Surrogate-model predictions

ML-predicted r2SCAN+rVV10 predicts that an orthorhombic Ca2Ge (001)/rock-salt KH (100) junction has a separation work of 0.6 J/m².